Estimated by a model fitted to DFT

1. AgMg(110) on V-ended V2AlC(0001) (211 MAX structure): surrogate r2SCAN+rVV10 (remark: this method has passed no lab check, and failed one on pairs that react) ideal work of separation 3.3 J/m²
2. rhombohedral KErS2(0001)/trigonal Li2CeP2(0001) stack: surrogate r2SCAN+rVV10 ideal work of separation 0.6 J/m²
3. hexagonal Dy(10-10)/cubic KMgF3(100) stack: surrogate r2SCAN+rVV10 (remark: this method failed a lab check: work of separation) ideal work of separation 0.9 J/m²
4. P4/nmm TmOI(001) on P4/nmm WO3(001): surrogate r2SCAN+rVV10 ideal work of separation 0.2 J/m²
5. cubic RuAl(110)/orthorhombic PtGe2(010) stack: surrogate r2SCAN+rVV10 ideal work of separation 3 J/m²
6. hexagonal NbSe2(0001)/C15 ZrW2(111) stack: surrogate r2SCAN+rVV10 ideal work of separation 2.7 J/m²
7. monoclinic HfTe3(001)/hexagonal AuSn(0001) stack: surrogate r2SCAN+rVV10 ideal work of separation 0.8 J/m²
8. P-62m Yb3Si5(10-11) on Fm-3m Al(110): surrogate r2SCAN+rVV10 ideal work of separation 1.8 J/m²
9. fcc Ag(111)/kagome CoSn(10-10) stack: surrogate r2SCAN+rVV10 ideal work of separation 2.3 J/m²
10. cubic YZn(100)/orthorhombic Ca2Si(011) stack: surrogate r2SCAN+rVV10 (remark: this method failed a lab check: work of separation) ideal work of separation 1.6 J/m²
11. RuAl(110) on CaMoO4(001) (scheelite structure): surrogate r2SCAN+rVV10 (remark: this method failed a lab check: a work of adhesion's change between two substrates) ideal work of separation 1.2 J/m²
12. hexagonal Zn(0001)/zinc-blende BeTe(111)A stack: surrogate r2SCAN+rVV10 (remark: this method failed a lab check: work of separation) ideal work of separation 0.5 J/m²